Estimates from a network trained on simulations for possibly hypothetical materials (not calculations):

| crystal | functional | remark | valence band step from the second layer to the first layer [eV] |
|---|---|---|---|
| β-Al1.5In0.25Ga0.25O3/β-AlGaO3 on β-Ga2O3(−201) | an ML model of a dielectric-dependent hybrid with spin–orbit coupling | this method failed a lab check | 0.0 |